Predictions of a model fitted to DFT for materials that may not exist (not first-principles results)

| Formula | Theory | Remark | Result |
|---|---|---|---|
| junction between InSb and Al₀.₈₇₅Ga₀.₁₂₅As₀.₆₂₅Sb₀.₃₇₅ grown on GaAs₀.₄₃₇₅P₀.₅₆₂₅(001) | ML-HSE06 + spin-orbit coupling | this method failed a lab check | band offset CBM(Al₀.₈₇₅Ga₀.₁₂₅As₀.₆₂₅Sb₀.₃₇₅) − CBM(InSb) 0.5 eV |
| In0.4375Ga0.5625Sb/InAs0.375P0.625 on InSb(001) | ML-HSE06 + spin-orbit coupling | this method failed a lab check | band offset CBM(InAs₀.₃₇₅P₀.₆₂₅) − CBM(In₀.₄₃₇₅Ga₀.₅₆₂₅Sb) -0.4 eV |
| junction between Ga₀.₅In₀.₅As and Ga₀.₆₂₅Al₀.₃₇₅Sb grown on AlSb(001) | ML-HSE06 + spin-orbit coupling | this method failed a lab check | band offset CBM(Al₀.₃₇₅Ga₀.₆₂₅Sb) − CBM(In₀.₅Ga₀.₅As) 1.1 eV |
| junction between CdSe and Hg₀.₃₁₂₅Zn₀.₄₃₇₅Mg₀.₂₅Te grown on Zn₀.₃₁₂₅Mg₀.₆₈₇₅Te(001) | ML-HSE06 + spin-orbit coupling | this method failed a lab check | band offset CBM(Hg₀.₃₁₂₅Zn₀.₄₃₇₅Mg₀.₂₅Te) − CBM(CdSe) 0.7 eV |
| junction between In₀.₅Al₀.₁₂₅Ga₀.₃₇₅As and In₀.₃₇₅Al₀.₆₂₅As₀.₇₅P₀.₂₅ grown on InP(001) | ML-HSE06 + spin-orbit coupling | this method failed a lab check | band offset CBM(In₀.₃₇₅Al₀.₆₂₅As₀.₇₅P₀.₂₅) − CBM(In₀.₅Al₀.₁₂₅Ga₀.₃₇₅As) 0.7 eV |
| GaAs0.75P0.25/Si0.375Ge0.625 on GaAs(001) | ML-HSE06 + spin-orbit coupling | this method failed a lab check | band offset CBM(Si₀.₃₇₅Ge₀.₆₂₅) − CBM(GaAs₀.₇₅P₀.₂₅) -0.2 eV |
| In0.75Ga0.25As0.4375P0.5625/In0.125Ga0.875As0.75Sb0.25 on GaAs(001) | ML-HSE06 + spin-orbit coupling | this method failed a lab check | band offset CBM(In₀.₁₂₅Ga₀.₈₇₅As₀.₇₅Sb₀.₂₅) − CBM(In₀.₇₅Ga₀.₂₅As₀.₄₃₇₅P₀.₅₆₂₅) 0.2 eV |
| junction between In₀.₆₂₅Al₀.₁₈₇₅Ga₀.₁₈₇₅P and Al₀.₉₃₇₅In₀.₀₆₂₅As grown on GaAs(001) | ML-HSE06 + spin-orbit coupling | this method failed a lab check | band offset CBM(In₀.₀₆₂₅Al₀.₉₃₇₅As) − CBM(In₀.₆₂₅Al₀.₁₈₇₅Ga₀.₁₈₇₅P) 0.0 eV |
| ZnTe/CdS0.375Se0.625 on Zn0.6875Cd0.3125Se(001) | ML-HSE06 + spin-orbit coupling | this method failed a lab check | band offset CBM(CdS₀.₃₇₅Se₀.₆₂₅) − CBM(ZnTe) -1.5 eV |
| GaP/Al0.8125Ga0.1875P on GaAs(001) | ML-HSE06 + spin-orbit coupling | this method failed a lab check | band offset CBM(Al₀.₈₁₂₅Ga₀.₁₈₇₅P) − CBM(GaP) -0.3 eV |
| junction between Zn₀.₆₈₇₅Mg₀.₃₁₂₅S₀.₄₃₇₅Se₀.₅₆₂₅ and GaP₀.₃₇₅As₀.₆₂₅ grown on Al₀.₁₈₇₅Ga₀.₈₁₂₅As(110) | ML-HSE06 + spin-orbit coupling | this method failed a lab check | band offset CBM(GaAs₀.₆₂₅P₀.₃₇₅) − CBM(Zn₀.₆₈₇₅Mg₀.₃₁₂₅S₀.₄₃₇₅Se₀.₅₆₂₅) 0.0 eV |
| junction between CdTe₀.₈₁₂₅Se₀.₁₈₇₅ and CdSe grown on CdTe(110) | ML-HSE06 + spin-orbit coupling | this method failed a lab check | band offset CBM(CdSe) − CBM(CdSe₀.₁₈₇₅Te₀.₈₁₂₅) -0.6 eV |